Approximate values from a learned model for real and hypothetical materials (not simulated directly)

Q: What does ML-r2SCAN meta-GGA give for Li5Mg2Zn3Sb5 [P63mc]?
A: The high-frequency dielectric constant is 12.

Task: estimate the ML-r2SCAN meta-GGA result for La2Pt4In5 [Fmmm, No. 69].
Answer: predicted band gap 0.0 eV

Q: What does ML-r2SCAN meta-GGA give for the (111) surface of YMgAl2 [P4/mmm]?
A: The surface energy per unit area is 1.2 J m-2.

Q: What does ML-HSE06 + SOC give for the interface of MgSTe (Te content 18.75%) with In0.5625Al0.1875Ga0.25As, pseudomorphic on InP(001) (remark: this method failed a lab check)?
A: The hole barrier from MgS0.8125Te0.1875 into In0.5625Al0.1875Ga0.25As is -1.3 eV.

Task: estimate the ML-r2SCAN with hybrid band edges result for a-Al0.8Y0.2O1.29N0.14 on top of Si3Ge (remark: a learned potential made the glass; this method failed a lab check).
Answer: ΔE_c (Al0.8Y0.2O1.29N0.14 relative to Si3Ge) 1.8 eV

Q: What does an ML model of the study of adsorption in HSE06+D4 (starting from r2SCAN's structures) give for MgCo2B2(0001) [P6/mmm, No. 191]?
A: The ΔE_S* (HSE06+D4) is -2.4 eV.

Q: What does ML-r2SCAN meta-GGA give for TiAg5Hg [Pmma, No. 51]?
A: The bulk modulus K is 103 GPa.

Task: estimate the ML-r2SCAN+U result for SrNiF4 [Cmmm, No. 65].
Answer: effective mass (holes) 9 m_e